| Compound | Space group | Method | Remark | Result |
|---|---|---|---|---|
| Ti3Ru2O10 | P42/mnm, No. 136 | ML-r2SCAN+U shifted to the HSE06 gap | - | energy at which direct absorption first reaches 10 per micrometre 2.11 eV |
| Ag4ZrS4 | I-42m | ML-r2SCAN | - | mass density 5.26 g/cm3 |
| Chevrel phase YbMo6Se8 | - | ML-r2SCAN | - | reflectance at a wavelength of 550 nm 41.7 % |
| ordered CuIn0.25Al1.75 | I-4m2, No. 119 | ML-r2SCAN | - | reflectance at a wavelength of 650 nm 67.1 % |
| Bi6BeO4(PO4)4 | P-1, No. 2 | ML-r2SCAN + spin-orbit coupling | - | linear spin-splitting coefficient of the conduction band 0.0000 eV Å |
| TbAl7Te9S3 | C2221, No. 20 | ML-r2SCAN | 4f levels left out | predicted logarithmic volume derivative of the minimum direct bandgap 1.40 eV |
| Ba2La3Al5Sn | P-6m2, No. 187 | ML-r2SCAN | - | ε_2 at 0.75 eV excluding the intraband (Drude) term 33.4 |
| LiF (100) on top of CoAl2O4 (110), lattice match 2 | - | ML-r2SCAN+rVV10 with HSE06 band edges | - | conduction band offset of LiF with respect to CoAl2O4 3.01 eV |
| KCuTe2 | P4/nmm | ML-r2SCAN | - | ρλ product along the best axis 15.6 ×10⁻¹⁶ Ω m² |
| Ba2SrHf3S9 | P1, No. 1 | ML-HSE06 | - | predicted lowest direct energy gap with spin–orbit effects 1.73 eV |
| Fe3P2Os | Pc, No. 7 | ML-r2SCAN | - | lattice vibrational free energy at 50 K 44.2 meV per atom |
| Eu2Zn2Cu4SiGe2 | Cm, No. 8 | ML-r2SCAN | - | average speed of sound 2.72 km/s |